Machine-learning estimates for possibly hypothetical materials (not calculations):

| Compound | Space group | Theory | Result |
|---|---|---|---|
| SrRhAs2 | Cmcm | ML-r²SCAN | interband imaginary permittivity ε″ at 0.75 eV 32.3 |
| Ti2Te3 | R-3 | ML-r²SCAN+rVV10 | interband imaginary permittivity ε″ at 1.25 eV 14.8 |